Estimates, from a fitted model

# ML-estimated formation enthalpy [eV/atom]; ML-estimated volume per atom [Å³]
SrMg(CO3)2, -2.4 11.31
CrIn5AgSe11, -0.59 26.6
Sr3N2, -0.70 22.8
RbBrCl4, -0.8 30.6
Mg2PdO4, -2.0 10.75
MoRu, -0.01 14.47
Y3BiS4, -2.0 24.7
Ba3Cs4MnCl12, -2.5 33.5
CrHgO4, -1.2 14.55
NaInF4, -2.9 12.60
Al3B5O12, -3.0 8.84
CoI3, -0.26 33.9
VPt5, -0.22 14.71
SeMn2, -0.42 16.43
TiFe2S5, -0.9 17.62
Sr3Si5, -0.44 24.5
HfBr4, -1.6 32.7
BC, -0.05 7.63
YPd3Sn9, -0.48 22.6
CdRh4O7 (Pmn21, orthorhombic), -1.0 10.84
Zn(NCs3)2Br2, -0.9 37.3
Sr7H12I2, -0.9 17.81
CsPb0.58Sn0.42I3, -1.1 46.5